# Neural-network predictions for materials that may not exist (not first-principles results)

ML-r2SCAN predicts that the Sr2HfO4(001) surface [P4_2/ncm] has an E_vac − E_VBM of 4.34 eV.